Machine-learning estimates, not calculations

With ML-estimated HSE06 hybrid DFT, we obtain for C at the N position adjacent to Te at the N position in w-AlN a pair binding energy for Fermi energy at mid-gap (positive if bound) of 0.79 eV.
Calculations on Cd at the B position adjacent to P at the B position in cubic BN with ML-estimated HSE06 hybrid DFT yield a pair binding energy for Cd(B)^{1-} + P(B)^{2+} → (Cd(B)-P(B))^{1+} (positive if bound) of 1.58 eV.
With ML-predicted HSE06 hybrid DFT, we obtain for F on As's site next to S on As's site in zinc-blende GaAs (F-43m) (remark: shallow levels aren't counted) a (3+/1+) charge transition level above the VBM of 0.33 eV.
Calculations on In on Sn's site next to interstitial Cl in alpha-SnO (P4/nmm) with ML-predicted HSE06 hybrid DFT yield a pair binding energy for In(Sn)^{1-} + Cl(i)^{1+} → (In(Sn)-Cl(i))^{0} (positive if bound) of 0.5 eV.
Calculations on As at the O position adjacent to Ga at the Al position in corundum (Al2O3) with estimated HSE06 hybrid DFT yield a pair binding energy for neutral defects (positive if bound) of 0.34 eV.
Calculations on an O interstitial defect adjacent to a vanadium interstitial defect in wurtzite GaN with ML-predicted HSE06 hybrid DFT yield a pair binding energy for O(i)^{0} + vanadium(i)^{0} → (O(i)-vanadium(i))^{0} (positive if bound) of 2.47 eV.
With ML-predicted HSE06 hybrid DFT, we obtain for interstitial H next to interstitial Na in 4H-SiC (P63mc) a pair binding energy for Fermi energy at the conduction band edge (positive if bound) of 0.9 eV.
With ML-estimated HSE06 hybrid DFT, we obtain for Se at the Te position adjacent to a vanadium interstitial defect in ZnTe (#216) (remark: shallow levels aren't counted) a (1+/0) charge transition level above the VBM of 1.77 eV.
Calculations on a C interstitial defect adjacent to a Na interstitial defect in zinc-blende ZnSe with surrogate HSE06 hybrid DFT yield a pair binding energy for C(i)^{1-} + Na(i)^{1+} → (C(i)-Na(i))^{0} (positive if bound) of 0.81 eV.
Calculations on migration of the O interstitial in zinc-blende GaP (q = -2) with ML-predicted r2SCAN meta-GGA yield a migration barrier of 1.77 eV.
Calculations on Mo at the Hf position adjacent to Si at the O position in m-HfO2 with ML-HSE06 hybrid DFT (remark: shallow levels aren't counted) yield a (2+/1+) charge transition level above the VBM of 2.72 eV.
With surrogate HSE06 hybrid DFT, we obtain for I at the O position adjacent to Mn at the Sn position in cassiterite (SnO2) a pair binding energy for neutral defects (positive if bound) of 1.6 eV.
With ML-predicted r2SCAN meta-GGA, we obtain for diffusion of the As(O)-v(O) complex in monoclinic ZrO2 (q = -1) a migration barrier of 2.97 eV.
With ML-estimated HSE06 hybrid DFT, we obtain for a single vacancy adjacent to a Cu interstitial defect in C (#227) (remark: shallow levels aren't counted) a (1-/2-) charge transition level above the VBM of 4.71 eV.
With ML-r2SCAN meta-GGA, we obtain for migration of the Co interstitial in anatase TiO2 (q = +2) a migration barrier of 0.82 eV.
Calculations on Cu on Zn's site next to interstitial C in wurtzite ZnO (P63mc) with estimated HSE06 hybrid DFT (remark: shallow levels aren't counted) yield a (0/1-) charge transition level below the CBM of 0.17 eV.
With ML-r2SCAN meta-GGA, we obtain for diffusion of the Ge(N)-v(N) complex in WC-type TaN a migration barrier of 5.19 eV.
With ML-predicted r2SCAN meta-GGA, we obtain for migration of the N interstitial in rock-salt MgO (q = +3) a migration barrier of 1.36 eV.
Calculations on Ca at the Zr position adjacent to W at the Hf position in ordered Hf0.5Zr0.5O2 (#7) (ordered alloy phase) with ML-estimated HSE06 hybrid DFT yield a pair binding energy for Ca(Zr)^{0} + W(Hf)^{2+} → (Ca(Zr)-W(Hf))^{2+} (positive if bound) of 0.37 eV.
With ML-predicted HSE06 hybrid DFT, we obtain for F at the O position adjacent to Te at the O position in β-Ga2O3 (#12) a pair binding energy for F(O)^{1+} + Te(O)^{4+} → (F(O)-Te(O))^{5+} (positive if bound) of -0.87 eV.
Calculations on S on O's site next to Sn on In's site in bixbyite In2O3 (Ia-3) with ML-estimated HSE06 hybrid DFT (remark: shallow levels aren't counted) yield a (7+/5+) charge transition level below the CBM of 2.11 eV.
Calculations on Na at the Sr position adjacent to Si at the Sr position in antiferrodistortive SrTiO3 with ML-predicted HSE06 hybrid DFT yield a pair binding energy for neutral defects (positive if bound) of 2.64 eV.
Calculations on Li at the Si position adjacent to S at the N position in sinoite (Si2N2O) with estimated HSE06 hybrid DFT yield a pair binding energy for Li(Si)^{3-} + S(N)^{1+} → (Li(Si)-S(N))^{2-} (positive if bound) of 3.24 eV.
Calculations on Ag at the Si position adjacent to Te at the O position in low quartz (SiO2) with estimated HSE06 hybrid DFT (remark: shallow levels aren't counted) yield a (3+/2+) charge transition level above the VBM of 0.55 eV.
Calculations on La at the Ge position adjacent to Si at the Ge position in tetragonal GeO2 with surrogate HSE06 hybrid DFT yield a pair binding energy for La(Ge)^{1+} + Si(Ge)^{0} → (La(Ge)-Si(Ge))^{1+} (positive if bound) of 0.51 eV.
Calculations on As at the Cu position adjacent to a missing Cu atom in cuprite (Cu2O) with estimated HSE06 hybrid DFT yield a pair binding energy for As(Cu)^{2+} + v(Cu)^{1-} → (As(Cu)-v(Cu))^{1+} (positive if bound) of 1.38 eV.
With ML-estimated HSE06 hybrid DFT, we obtain for As on B's site next to N on As's site in cubic BAs (F-43m) (remark: shallow levels aren't counted) a (1+/0) charge transition level above the VBM of 0.97 eV.
Calculations on a C interstitial defect adjacent to a Cr interstitial defect in 2H-WS2 (#194) with estimated HSE06 hybrid DFT yield a pair binding energy for C(i)^{0} + Cr(i)^{1+} → (C(i)-Cr(i))^{1+} (positive if bound) of 1.66 eV.
With estimated r2SCAN meta-GGA, we obtain for Zr migration by the interstitial mechanism in YOF (R-3m) (rhombohedral, charge +4) a migration barrier of 2.12 eV.
With ML-predicted r2SCAN meta-GGA, we obtain for Y migration by the interstitial mechanism in Si (Fd-3m) (diamond-cubic, charge +1) a migration barrier of 1.63 eV.
With ML-estimated HSE06 hybrid DFT, we obtain for Ge on La's site next to N on O's site in hexagonal La2O3 (P-3m1) (remark: shallow levels aren't counted) a (6+/5+) charge transition level above the VBM of 1.07 eV.
Calculations on migration of the He interstitial in zinc-blende InP (q = 0) with ML-predicted r2SCAN meta-GGA yield a migration barrier of 0.8 eV.